Machine-learning estimates, not calculations

When S migration by the vacancy mechanism in GeO2 (space group P42/mnm) (rutile, on O's site, paired with a vacancy of O, charge 0) is calculated with estimated r2SCAN, the migration barrier is 3.68 eV. We ran surrogate HSE06 on P diffusing interstitially in 4H-SiC (+1 charge state) and found that its migration barrier is 1.79 eV.